Estimates from a network trained on simulations for real and hypothetical materials.

Q: What does ML-r2SCAN+rVV10 with HSE06 band edges give for the Co(0001)/1L-PtS₂ contact (remark: this method failed a lab check)?
A: The n-type Schottky barrier is 1.2 eV.

Task: estimate the ML-DFT-r2SCAN result for Zn₈Ga₄As₃PRh₁₆ (#123).
Answer: ω_p 3.8 eV

Q: What does ML-DFT-r2SCAN give for a neutral O vacancy (VO) in CsZn₄Al₃O₉ (#13) (in the oxygen-rich limit)?
A: The ΔE_f is 4.9 eV.

Task: estimate the ML-r2SCAN+rVV10 result for glassy indium germanium oxide (In₀.₆₈Ge₀.₃₂O₁.₆₆) (remark: a learned potential made the glass).
Answer: density (d) 6.1 g/cc

Task: estimate the ML-DFT-r2SCAN result for the V₂C/6H-SiC(0001̄) metal-semiconductor junction.
Answer: interfacial energy 2.7 J/m²

Q: What does ML-r2SCAN+rVV10 give for a neutral O vacancy (VO) in RhLiO₂ (#2) (in the oxygen-rich limit)?
A: The ΔE_f is 3.3 eV.

Task: estimate the ML-r2SCAN+rVV10 result for a neutral Y vacancy (VY) in BiAlAgY₄Ca (#46) (in the yttrium-rich limit).
Answer: ΔE_f 1.6 eV

Task: estimate the ML-DFT-r2SCAN result for ReTiW₃C₅ (#6).
Answer: incompressibility 358 GPa

Task: estimate the ML-DFT-r2SCAN result for the ThAl₂SrO₆ (111) surface (#139).
Answer: ionization energy 5.9 eV

Q: What does ML-HSE06 with spin–orbit coupling give for the junction between Hg₀.₁₈₇₅Zn₀.₈₁₂₅S₀.₉₃₇₅Se₀.₀₆₂₅ and Zn₀.₈₇₅Mg₀.₁₂₅S₀.₁₂₅Se₀.₈₇₅, (001) orientation, at the in-plane lattice constant of GaAs₀.₃₇₅Sb₀.₆₂₅ (remark: this method failed a lab check)?
A: The E_c(Zn₀.₈₇₅Mg₀.₁₂₅S₀.₁₂₅Se₀.₈₇₅) - E_c(Hg₀.₁₈₇₅Zn₀.₈₁₂₅S₀.₉₃₇₅Se₀.₀₆₂₅) is 0.4 eV.

Q: What does ML-DFT-HSE06 give for an I substitutional on As (IAs) in MgAs₂ (#205) (remark: further charges may be stable)?
A: The ε(0/+1) − E_v is 0.8 eV.

Task: estimate the ML model of the study of a defect (r2SCAN, against HSE06's band edges) result for interstitial Al in Bi2Se2S (R3m) (remark: further charges may be stable).
Answer: defect formation enthalpy at mid-gap E_F under the growth conditions most favourable to the defect -0.2 eV

Q: What does ML-DFT-r2SCAN give for a dilute Si solute in Zr (P6/mmm)?
A: The solution energy E_sol (elemental solute reference) is -1.0 eV.

Q: What does ML-DFT-r2SCAN give for CaMnO₂ (#2)?
A: The elastic shear modulus is 62 GPa.

Task: estimate the ML-DFT-HSE06 result for InGeF5 (Immm).
Answer: estimated E_gap 4.0 eV

Q: What does ML-r2SCAN and r2SCAN+rVV10 give for CdBaTe₂ (#62)?
A: The static dielectric constant ε_0 is 18.

Q: What does ML-r2SCAN+rVV10 give for a neutral Te vacancy (VTe) in La₃In₄LiAs₆Te₂ (#115) (in the tellurium-rich limit)?
A: The ΔE_f is 2.7 eV.

Q: What does ML-r2SCAN with HSE06 band edges give for a Si vacancy (VSi) in Be₂GeSiCs₄ (#82) (remark: further charges may be stable)?
A: The ε(0/+1) − E_v is 0.8 eV.

Task: estimate the ML-DFT-r2SCAN result for the FeAg₂GeSe₄ (001) surface (#121).
Answer: ionization energy 4.9 eV

Task: estimate the ML-r2SCAN+rVV10 result for K₂Te(110) on top of PbSb₂O₆(101̄1) (remark: this method failed a lab check).
Answer: work of separation 0.9 J/m²

Task: estimate the ML-r2SCAN+U result for Fe₄OBr₆ (#137).
Answer: estimated E_gap 2.4 eV

Q: What does an ML model of a dielectric-dependent hybrid with spin–orbit coupling give for the junction between AgTaO₃ and PbTiO₃, (001) orientation, at the in-plane lattice constant of Ba₀.₅Ca₀.₅TiO₃ (remark: this method failed a lab check)?
A: The E_v(AgTaO₃) - E_v(PbTiO₃) is -0.6 eV.

Task: estimate the ML-DFT-r2SCAN result for glassy Si₂₉.₅Sr₄.₉Ta₃.₄O₄₁.₇N₂₀.₅ (remark: a learned potential made the glass).
Answer: per-atom formation energy -2.3 eV per atom

Q: What does ML-DFT-r2SCAN give for Rh and As on each other's sites in Rh4As3 (Pnma) (charge: 0)?
A: The energy required to interchange two atoms on nearby lattice sites is 2.8 eV.

Task: estimate the ML-r2SCAN+rVV10 result for Ta-terminated ε-Fe2N-type Ta₂N(101̄1) covered by Cu₃Au(111) (remark: this method failed a lab check).
Answer: work of separation 3.9 J/m²

Q: What does an ML model of a dielectric-dependent hybrid with spin–orbit coupling give for the junction between BiAlO₃ and Ag₀.₅Na₀.₅SbO₃, (001) orientation, at the in-plane lattice constant of YAl₀.₅Sc₀.₅O₃ (remark: this method failed a lab check)?
A: The E_c(Na₀.₅Ag₀.₅SbO₃) - E_c(BiAlO₃) is -1.2 eV.

Task: estimate the ML-r2SCAN+rVV10 result for MgInGaSe4 (I-4).
Answer: conduction-band effective mass 0.21 m₀

Q: What does ML-r2SCAN+rVV10 give for monolayer ZrSe2 on Ir(111)?
A: The unrelaxed work of separation W_sep is 1.4 J/m².

Q: What does ML-r2SCAN+rVV10 with HSE06 band edges give for the AlGa₃N₄(010) [wurtzite (11-20)]/FeP₂(010) interface?
A: The E_v(AlGa₃N₄) - E_v(FeP₂) is -1.2 eV.

Q: What does ML-r2SCAN+rVV10 give for bilayer NbTe₂ (remark: this method failed a lab check)?
A: The work of separation is 0.45 J/m².

Task: estimate the ML-DFT-r2SCAN result for the (110) surface of MgFe3Rh8O16 (P-4m2).
Answer: ionization energy 4.4 eV

Task: estimate the ML-DFT-r2SCAN result for Li₈Se (#139).
Answer: ω_p 4.5 eV